Machine-learning estimates, not calculations

Calculations on O-site N with an adjacent O vacancy with charge +3 in HfO2 (space group P21/c) (monoclinic) with estimated r2SCAN yield a migration barrier of 1.97 eV.

With ML-estimated HSE06, we obtain for Mn migration by the interstitial mechanism in SiC (space group P63mc) (4H, charge 0) an activation energy for migration of 2.41 eV.

Calculations on Ag on Al's site next to Li on Al's site in α-Al2O3 with ML-predicted HSE06 (remark: shallow levels aren't counted) yield a transition level above valence band (+2/+1) of 0.19 eV.